Estimates, from a fitted model

# ML-estimated Young modulus [gigapascals]; ML-estimated Debye temperature [kelvin]; ML-estimated highest optical mode frequency [cm⁻¹]; ML-estimated shear modulus [GPa]
Pt2.6Rh1.4 [Fm-3m]: 248 315 205 100
Ca4.22CoSc0.78: 29.5 240 220 12
Sr3Si2P4: 82 339 504 33
AgFe3N: 192 368 597 72
Ba0.42Ni4Sb9.89Sn2.11: 106 254 220 42
Ti0.92Mn0.08C0.98 [Fm-3m]: 450 884 651 190
Ti4TaC4N [Fm-3m, cubic]: 496 768 757 210
TiC0.28As0.72: 223 481 508 90
BaAgBSbAs: 65 208 686 26
Ta0.34Nb0.66B2: 541 748 819 220
Nb8.52Co4.48: 185 350 304 64
Zr3CdAl2C: 205 395 616 80
ZnN4Cl2O12: 23.4 243 1721 9
ZrTa4N5 [Fm-3m, cubic]: 425 425 613 170
Nb2.8Al1.2: 203 382 391 76
Ta12V: 181 253 216 68
Zn0.99Mn0.01O: 117 422 552 44
LiBiTe2: 42.5 175 203 17
Sc0.23Yb1.77Si2O7 [C2/m]: 190 500 1047 67
Rb4Sc6Bi8O23: 88 286 689 35
LiYCl4: 29.5 242 304 11
Cu3Sn0.8Pb0.2: 123 288 226 45
MgSn3: 46.3 195 169 16
Zr2Mo: 94 248 222 34